Machine-learning estimates, not calculations

We ran ML-HSE06 on As on the C sublattice as a nearest neighbour of As substituting for Si in 4H-SiC (remark: shallow levels aren't counted) and found that its ε(+2/+1) referenced to the valence band edge is 2.62 eV.
When W at a site normally held by La next to Ge at a site normally held by La in hexagonal La2O3 is calculated with estimated HSE06 (remark: shallow levels aren't counted), the ε(-3/-4) above the valence band maximum is 4.65 eV.
When one Au atom in place of a host C atom next to a single B atom replacing C in diamond is calculated with surrogate HSE06 (remark: shallow levels aren't counted), the -2/-3 level relative to the VBM is 5.2 eV.
We ran ML-predicted HSE06 on the Ag_Zr-Ti_Hf complex in HfZrO4 (Pc) (an ordered alloy) (remark: shallow levels aren't counted) and found that its ε(-2/-3) − E_V is 1.85 eV.
When a V_Hf vacancy beside the Hf vacancy in monoclinic HfO2 (P21/c) is calculated with ML-predicted HSE06 (remark: shallow levels aren't counted), the transition level for -4/-8 relative to the VBM is 2.86 eV.
We ran ML-estimated HSE06 on the Sc-on-In substitution as a nearest neighbour of Be substituting for In in bixbyite In2O3 (Ia-3) (remark: shallow levels aren't counted) and found that its thermodynamic 0/-1 level above the valence band is 1.24 eV.
When the first-neighbour pair formed by the Se vacancy and the Ga_W substitutional defect in bulk 2H-WSe2 is calculated with surrogate HSE06 (remark: shallow levels aren't counted), the thermodynamic +1/0 level above the valence band is 0.19 eV.
When a complex of the C_i defect and Bi at a site normally held by Ge at nearest-neighbour separation in alpha-Ge is calculated with ML-HSE06 (remark: shallow levels aren't counted), the transition level above valence band (+1/0) is 0.41 eV.
We ran surrogate HSE06 on a nearest-neighbor pair of interstitial Be and substitutional W on the Al sublattice in α-Al2O3 (remark: shallow levels aren't counted) and found that its energy of the +3/+2 transition above the valence band top is 4.15 eV.
We ran surrogate HSE06 on the N_P-Sn_In pair in zinc-blende InP (F-43m) (remark: shallow levels aren't counted) and found that its ε(+1/0) − E_V is 1.26 eV.
When a defect pair of the vanadium interstitial and substitutional silicon on the arsenic site in ZB GaAs is calculated with ML-estimated hybrid DFT (HSE06) (remark: shallow levels aren't counted), the transition level above valence band (+1/0) is 0.75 eV.
When selenium replacing an oxygen atom paired with an yttrium atom occupying a tin site in tetragonal rutile SnO2 is calculated with ML-predicted HSE06 (remark: shallow levels aren't counted), the thermodynamic +3/+1 level above the valence band is 1.18 eV.
When a Sc_B substitution paired with interstitial cobalt in bulk hexagonal BN is calculated with ML-estimated HSE06 (remark: shallow levels aren't counted), the +1/0 thermodynamic level (from VBM) is 3.53 eV.
When Ge substituting for W in the first coordination shell of the Sn_W substitutional defect in tungstenite (WS2) (P63/mmc) is calculated with ML-predicted HSE06 (remark: shallow levels aren't counted), the thermodynamic -1/-2 level above the valence band is 0.52 eV.
We ran estimated HSE06 on the Mn_Zr-V_Zr complex in monoclinic ZrO2 (remark: shallow levels aren't counted) and found that its ε(+1/0) − E_V is 1 eV.
When one Pt atom in place of a host Si atom as a nearest neighbour of an interstitial Co atom in diamond cubic Si (Fd-3m) is calculated with estimated HSE06 (remark: shallow levels aren't counted), the 0/-1 level, VBM-referenced is 0.86 eV.